Machine-learning estimates for real and hypothetical materials (not calculations):

ML-r2SCAN+rVV10 gives 1L BiOI in contact with 1T-TaSe<sub>2</sub> an unrelaxed work of separation W<sub>sep</sub> of 0.24 J/m^2. ML-r2SCAN+rVV10 gives monolayer PtSe2 on Ru(11-20) an unrelaxed work of separation W<sub>sep</sub> of 3.88 J/m^2. ML-r2SCAN+rVV10 predicts that monolayer PtSe2 on Cr(110) has an unrelaxed work of separation W<sub>sep</sub> of 2.25 J/m^2. ML-r2SCAN+rVV10 predicts that monolayer ZrS2 on Cr(110) has an unrelaxed work of separation W<sub>sep</sub> of 2.90 J/m^2. ML-r2SCAN+rVV10 predicts that 1L SnSe in contact with Ca<sub>2</sub>N has an unrelaxed work of separation W<sub>sep</sub> of 2.29 J/m^2. ML-r2SCAN+rVV10 predicts that 1L PtSe<sub>2</sub> in contact with Sb (01-12) has an unrelaxed work of separation W<sub>sep</sub> of 0.39 J/m^2. ML-r2SCAN+rVV10 predicts that 1L Bi<sub>2</sub>Se<sub>3</sub> in contact with Tl (0001) has an unrelaxed work of separation W<sub>sep</sub> of 0.52 J/m^2. ML-r2SCAN+rVV10 predicts that monolayer PdS2 on PdTe2 has an unrelaxed work of separation W<sub>sep</sub> of 0.30 J/m^2. ML-r2SCAN+rVV10 gives 1L PtS<sub>2</sub> in contact with RuO<sub>2</sub> (110) an unrelaxed work of separation W<sub>sep</sub> of 0.42 J/m^2. ML-r2SCAN+rVV10 gives monolayer GeS on HfTe2 an unrelaxed work of separation W<sub>sep</sub> of 0.27 J/m^2. ML-r2SCAN+rVV10 predicts that monolayer phosphorene on Co(0001) has an unrelaxed work of separation W<sub>sep</sub> of 3.27 J/m^2. ML-r2SCAN+rVV10 predicts that 1L MoTe<sub>2</sub> in contact with Rh (110) has an unrelaxed work of separation W<sub>sep</sub> of 1.76 J/m^2. ML-r2SCAN+rVV10 gives monolayer TiS3 on ZrSiTe an unrelaxed work of separation W<sub>sep</sub> of 0.30 J/m^2. ML-r2SCAN+rVV10 gives monolayer PtTe2 on Os(0001) an unrelaxed work of separation W<sub>sep</sub> of 1.83 J/m^2. ML-r2SCAN+rVV10 gives 1L PtTe<sub>2</sub> in contact with Co (0001) an unrelaxed work of separation W<sub>sep</sub> of 1.52 J/m^2. ML-r2SCAN+rVV10 predicts that 1L arsenene in contact with NiSi<sub>2</sub> (111) has an unrelaxed work of separation W<sub>sep</sub> of 0.73 J/m^2. ML-r2SCAN+rVV10 predicts that 1L MoSi<sub>2</sub>N<sub>4</sub> in contact with Pd (110) has an unrelaxed work of separation W<sub>sep</sub> of 0.75 J/m^2. ML-r2SCAN+rVV10 predicts that 1L HfS<sub>2</sub> in contact with Ti (0001) has an unrelaxed work of separation W<sub>sep</sub> of 3.16 J/m^2. ML-r2SCAN+rVV10 gives 1L SnSe<sub>2</sub> in contact with Mo (100) an unrelaxed work of separation W<sub>sep</sub> of 6.46 J/m^2. ML-r2SCAN+rVV10 gives 1L antimonene in contact with Mo (111) an unrelaxed work of separation W<sub>sep</sub> of 4.08 J/m^2. ML-r2SCAN+rVV10 gives monolayer WSSe (Se side down) on TiTe2 an unrelaxed work of separation W<sub>sep</sub> of 0.28 J/m^2. ML-r2SCAN+rVV10 predicts that 1L α-In<sub>2</sub>Se<sub>3</sub> (tetrahedral In down) in contact with Mo (110) has an unrelaxed work of separation W<sub>sep</sub> of 5.17 J/m^2. ML-r2SCAN+rVV10 gives 1L SnSe in contact with PtTe an unrelaxed work of separation W<sub>sep</sub> of 0.42 J/m^2. ML-r2SCAN+rVV10 predicts that 1L BiOI in contact with CuZn (110) has an unrelaxed work of separation W<sub>sep</sub> of 0.34 J/m^2. ML-r2SCAN+rVV10 gives 1L TiS<sub>3</sub> in contact with IrO<sub>2</sub> (110) an unrelaxed work of separation W<sub>sep</sub> of 1.40 J/m^2. ML-r2SCAN+rVV10 predicts that 1L PbI<sub>2</sub> in contact with ZrC (100) has an unrelaxed work of separation W<sub>sep</sub> of 0.30 J/m^2. ML-r2SCAN+rVV10 predicts that 1L WSi<sub>2</sub>N<sub>4</sub> in contact with ZrN (100) has an unrelaxed work of separation W<sub>sep</sub> of 0.61 J/m^2. ML-r2SCAN+rVV10 predicts that 1L HfSe<sub>2</sub> in contact with Ta<sub>2</sub>Se has an unrelaxed work of separation W<sub>sep</sub> of 0.38 J/m^2. ML-r2SCAN+rVV10 gives 1L GaSe in contact with ZrTe<sub>2</sub> an unrelaxed work of separation W<sub>sep</sub> of 0.24 J/m^2. ML-r2SCAN+rVV10 gives monolayer BiOI on TiTe2 an unrelaxed work of separation W<sub>sep</sub> of 0.22 J/m^2. ML-r2SCAN+rVV10 predicts that 1L ZrSe<sub>3</sub> in contact with CoSi<sub>2</sub> (110) has an unrelaxed work of separation W<sub>sep</sub> of 1.29 J/m^2. ML-r2SCAN+rVV10 gives 1L ZrS<sub>2</sub> in contact with VSe<sub>2</sub> an unrelaxed work of separation W<sub>sep</sub> of 0.26 J/m^2.